Machine-learning estimates, not calculations

ML-estimated r2SCAN+rVV10 predicts that the tetragonal BaHfN₂(001)/cubic SrO(100) interface has a work of separation W_sep of 0.49 J/m^2.
ML-estimated r2SCAN+rVV10 gives the orthorhombic ZrPtGe(001)/hexagonal NiSb(101̄0) interface a work of separation W_sep of 1.88 J/m^2.